Ti2Ge (P-62m) by ML-r2SCAN+rVV10, quasi-harmonic to first order → αV/3 at room temperature (r2SCAN) 8.2 10⁻⁶/K
tetragonal BaSnNbN3 (I4mm) by ML-r2SCAN, quasi-harmonic to first order → αV/3 at room temperature (r2SCAN) 8.6 10⁻⁶/K
PdCu2Zn (P4/mmm) by ML-r2SCAN, quasi-harmonic to first order → αV/3 at room temperature (r2SCAN) 14.7 10⁻⁶/K
triclinic Nb8V2CuGe9Mo4 (P1) by ML-r2SCAN meta-GGA → average linear thermal expansivity at room temperature 7.7 10⁻⁶/K
cubic HgBr2 (mercury dibromide) (Fd-3m) by ML-r2SCAN+rVV10, quasi-harmonic to first order → αV/3 at room temperature (r2SCAN) 27.6 10⁻⁶/K
orthorhombic Ti2MnNiGeSi (Pmn2_1) by ML-r2SCAN, quasi-harmonic to first order → αV/3 at room temperature (r2SCAN) 9.5 10⁻⁶/K
trigonal BaY2O4 (barium yttrium oxide) (P31m) by ML-r2SCAN meta-GGA → average linear thermal expansivity at room temperature 9.5 10⁻⁶/K
orthorhombic As3Te (Cmcm) by ML-r2SCAN meta-GGA → average linear thermal expansivity at room temperature 18.5 10⁻⁶/K
Cs2TlPaF8 (I-4m2) by ML-r2SCAN, quasi-harmonic to first order → αV/3 at room temperature (r2SCAN) 25.1 10⁻⁶/K
tetragonal La2PdAl (P4/mmm) by ML-r2SCAN, quasi-harmonic to first order → αV/3 at room temperature (r2SCAN) 13.4 10⁻⁶/K
orthorhombic Ba2MgIn8Bi (Pca2_1) by ML-r2SCAN, quasi-harmonic to first order → αV/3 at room temperature (r2SCAN) 20.6 10⁻⁶/K
FrCsLiFeF6 (F-43m) by ML-r2SCAN, quasi-harmonic to first order → αV/3 at room temperature (r2SCAN) 35.4 10⁻⁶/K
monoclinic C14H19N3 (P2_1) by ML-r2SCAN, quasi-harmonic to first order → αV/3 at room temperature (r2SCAN) 25.3 10⁻⁶/K
trigonal HfAl2Ag5B4Rh6 (P3m1) by ML-r2SCAN, quasi-harmonic to first order → αV/3 at room temperature (r2SCAN) 11.1 10⁻⁶/K
Zr7V4N9 (P-1) by ML-r2SCAN meta-GGA → average linear thermal expansivity at room temperature 6.4 10⁻⁶/K
tetragonal BaCl2 (barium dichloride) (P4_2/mnm) by ML-r2SCAN meta-GGA → average linear thermal expansivity at room temperature 16.0 10⁻⁶/K
hexagonal LaPdMg (P-62m) by ML-r2SCAN meta-GGA → average linear thermal expansivity at room temperature 14.1 10⁻⁶/K
rhombohedral TiAl8C7 (R-3m) by ML-r2SCAN meta-GGA → average linear thermal expansivity at room temperature 6.2 10⁻⁶/K
cubic Ti8NbInC9 (F-43m) by ML-r2SCAN, quasi-harmonic to first order → αV/3 at room temperature (r2SCAN) 6.5 10⁻⁶/K
tetragonal KN3 (potassium azide) (I4/mcm) by ML-r2SCAN, quasi-harmonic to first order → αV/3 at room temperature (r2SCAN) 39.3 10⁻⁶/K
hexagonal LaPdGe3 (P6_3/mmc) by ML-r2SCAN meta-GGA → average linear thermal expansivity at room temperature 13.3 10⁻⁶/K
monoclinic LaOsSi2 (P2_1/m) by ML-r2SCAN, quasi-harmonic to first order → αV/3 at room temperature (r2SCAN) 7.3 10⁻⁶/K
monoclinic Ac4PdO7 (C2/m) by ML-r2SCAN meta-GGA → average linear thermal expansivity at room temperature 9.5 10⁻⁶/K
hexagonal MgPtTeO6 (P6_322) by ML-r2SCAN meta-GGA → average linear thermal expansivity at room temperature 6.8 10⁻⁶/K
SnS (Pnma) by ML-r2SCAN+rVV10 → average linear thermal expansivity at room temperature 13.5 10⁻⁶/K
triclinic HfZrTi3Si3O16 (P-1) by ML-r2SCAN, quasi-harmonic to first order → αV/3 at room temperature (r2SCAN) 4.5 10⁻⁶/K
tetragonal Ta9Mn3P2N3 (I4/mmm) by ML-r2SCAN meta-GGA → average linear thermal expansivity at room temperature 6.4 10⁻⁶/K
cubic ordered TiTa0.5Nb0.5 (F-43m) by ML-r2SCAN, quasi-harmonic to first order → αV/3 at room temperature (r2SCAN) 7.4 10⁻⁶/K
tetragonal BaRe4B4 (P4_2/n) by ML-r2SCAN meta-GGA → average linear thermal expansivity at room temperature 5.3 10⁻⁶/K
tetragonal Re4Al3 (I4/mmm) by ML-r2SCAN, quasi-harmonic to first order → αV/3 at room temperature (r2SCAN) 6.1 10⁻⁶/K
monoclinic ScNbO4 (scandium orthoniobate) (P2/c) by ML-r2SCAN, quasi-harmonic to first order → αV/3 at room temperature (r2SCAN) 4.9 10⁻⁶/K
orthorhombic Ba5Ag2AuO (Cmc2_1) by ML-r2SCAN meta-GGA → average linear thermal expansivity at room temperature 18.3 10⁻⁶/K